GaP [P63mc], Co on Ga's site | an ML model of the study of a defect (r²SCAN, against HSE06's band edges) (remark: further charges may be stable) | defect formation energy E_f (EF at midgap, most favorable chemical potentials): 0.98 eV
CdSe₃Zn₂ [Cc, #9], Al replacing Zn | an ML model of the study of a defect (r²SCAN+rVV10, against HSE06's band edges) (remark: further charges may be stable) | defect formation energy E_f (EF at midgap, most favorable chemical potentials): -0.37 eV
AlMg₂NaS₄ [I4̄2m, #121], Na-on-Mg antisite, growth conditions most conducive to defect formation | ML-r²SCAN+rVV10 with HSE06 band edges (remark: further charges may be stable) | formation energy for EF in the middle of the band gap: 0.22 eV
InO₆Y₃ [R3̄, #148], Mg replacing Y | an ML model of the study of a defect (r²SCAN, against HSE06's band edges) (remark: further charges may be stable) | defect formation energy E_f (EF at midgap, most favorable chemical potentials): 0.85 eV
AgGaMg₂Te₄ [I4̄2m, #121], Ni replacing Ga | an ML model of the study of a defect (r²SCAN+rVV10, against HSE06's band edges, with one trapped carrier's self-interaction removed) (remark: further charges may be stable) | defect formation energy E_f (EF at midgap, most favorable chemical potentials): 0.98 eV
AgBHg₂S₄ [Pmn2₁, #31], As replacing S | an ML model of the study of a defect (r²SCAN, against HSE06's band edges) (remark: further charges may be stable) | defect formation energy E_f (EF at midgap, most favorable chemical potentials): 1.08 eV
PbSnTe₂ [R3m, #160], Bi replacing Pb, growth conditions most conducive to defect formation | ML-r²SCAN+rVV10 with HSE06 band edges (remark: further charges may be stable) | formation energy for EF in the middle of the band gap: 0.26 eV
Ag₈Al₈PoS₁₅ [C2, #5], Al-on-Po antisite, growth conditions most conducive to defect formation | ML-r²SCAN+rVV10 with HSE06 band edges (remark: further charges may be stable) | formation energy for EF in the middle of the band gap: 3.44 eV
Cu2InGaS2Se2 [C2], Mg on Ga's site, in the growth that favours it most | ML-r²SCAN+rVV10 with HSE06 band edges (remark: further charges may be stable) | formation energy for EF in the middle of the band gap: 0.35 eV
mercury(II) selenide [P3₂21, #154], Hg vacancy, growth conditions most conducive to defect formation | ML-r²SCAN+rVV10 with HSE06 band edges (remark: further charges may be stable) | formation energy for EF in the middle of the band gap: 0.97 eV
RaSiTeSe2 [Pnma], Ga on Si's site, in the growth that favours it most | ML-r²SCAN with HSE06 band edges (remark: further charges may be stable) | formation energy for EF in the middle of the band gap: 0.09 eV
ordered In₀.₅Ga₀.₅P [R3m, #160], H in an interstitial position | an ML model of the study of a defect (r²SCAN, against HSE06's band edges) (remark: further charges may be stable) | defect formation energy E_f (EF at midgap, most favorable chemical potentials): 1.68 eV
AgGaMg₂S₄ [I4̄2m, #121], Ni in an interstitial position, growth conditions most conducive to defect formation | ML-r²SCAN with HSE06 band edges (remark: further charges may be stable) | formation energy for EF in the middle of the band gap: 1.79 eV
Ba3TiSe5 [I4/mcm], Ba vacancy, in the growth that favours it most | ML-r²SCAN+rVV10 with HSE06 band edges (remark: further charges may be stable) | formation energy for EF in the middle of the band gap: 0.48 eV
Na3Zn2Cd3P11 [P-1], Na vacancy, in the growth that favours it most | ML-r²SCAN+rVV10 with HSE06 band edges (remark: further charges may be stable) | formation energy for EF in the middle of the band gap: 0.29 eV
Al₂La₂O₇Sr [I4/mmm, #139], Yb replacing Sr, growth conditions most conducive to defect formation | ML-r²SCAN with HSE06 band edges (remark: further charges may be stable) | formation energy for EF in the middle of the band gap: -0.26 eV
Ag₂Al₂SeTe₃ [C2, #5], Al-on-Ag antisite, growth conditions most conducive to defect formation | ML-r²SCAN+rVV10 with HSE06 band edges (remark: further charges may be stable) | formation energy for EF in the middle of the band gap: 1.87 eV
ordered Mg₀.₅Hg₀.₅As₂ [F222, #22], Mg vacancy, growth conditions most conducive to defect formation | ML-r²SCAN with HSE06 band edges (remark: further charges may be stable) | formation energy for EF in the middle of the band gap: 1.61 eV
Cu₂MgS₂Se₂Si [Fmm2, #42], vanadium replacing Mg, growth conditions most conducive to defect formation | ML-r²SCAN with HSE06 band edges (remark: further charges may be stable) | formation energy for EF in the middle of the band gap: 1.09 eV
InSc3O6 [P-1], In on Sc's site | an ML model of the study of a defect (r²SCAN, against HSE06's band edges, with one trapped carrier's self-interaction removed) (remark: further charges may be stable) | defect formation energy E_f (EF at midgap, most favorable chemical potentials): 0.09 eV
bismuth oxyselenide [I4/mmm, #139], Se vacancy, growth conditions most conducive to defect formation | ML-r²SCAN with HSE06 band edges (remark: further charges may be stable) | formation energy for EF in the middle of the band gap: -0.32 eV
Ba₅CaTe₆ [C2/m, #12], Ca vacancy, growth conditions most conducive to defect formation | ML-r²SCAN+rVV10 with HSE06 band edges (remark: further charges may be stable) | formation energy for EF in the middle of the band gap: 1.28 eV
Sc3RhO6 [R-3], Co on Sc's site | an ML model of the study of a defect (r²SCAN, against HSE06's band edges) (remark: further charges may be stable) | defect formation energy E_f (EF at midgap, most favorable chemical potentials): 0.45 eV
SiC [F-43m], Cu on Si's site | an ML model of the study of a defect (r²SCAN, against HSE06's band edges) (remark: further charges may be stable) | defect formation energy E_f (EF at midgap, most favorable chemical potentials): 4.74 eV
Al₃BiC₃ [P6₃/mmc, #194], Al-on-C antisite, growth conditions most conducive to defect formation | ML-r²SCAN with HSE06 band edges (remark: further charges may be stable) | formation energy for EF in the middle of the band gap: 4.68 eV
AsPSiZn [Cc, #9], C replacing P, growth conditions most conducive to defect formation | ML-r²SCAN with HSE06 band edges (remark: further charges may be stable) | formation energy for EF in the middle of the band gap: 1.52 eV
Al₄Bi₂O₉ [Pbam, #55], Ni replacing Al, growth conditions most conducive to defect formation | ML-r²SCAN with HSE06 band edges (remark: further charges may be stable) | formation energy for EF in the middle of the band gap: 0.64 eV
La₂S₅Sn [Pbam, #55], As replacing S, growth conditions most conducive to defect formation | ML-r²SCAN with HSE06 band edges (remark: further charges may be stable) | formation energy for EF in the middle of the band gap: 0.87 eV
C₁₂H₂₆S₂ [P1̄, #2], C vacancy, growth conditions most conducive to defect formation | ML-r²SCAN with HSE06 band edges (remark: further charges may be stable) | formation energy for EF in the middle of the band gap: 0.78 eV
germanium(IV) oxide [P3₁21, #152], Sb replacing Ge, growth conditions most conducive to defect formation | ML-r²SCAN with HSE06 band edges (remark: further charges may be stable) | formation energy for EF in the middle of the band gap: 0.59 eV
Y2O2(O2) [P3121], O vacancy, in the growth that favours it most | ML-r²SCAN with HSE06 band edges (remark: further charges may be stable) | formation energy for EF in the middle of the band gap: 0.18 eV
Hg₂MoO₈W [Pc, #7], O vacancy, growth conditions most conducive to defect formation | ML-r²SCAN with HSE06 band edges (remark: further charges may be stable) | formation energy for EF in the middle of the band gap: 0.19 eV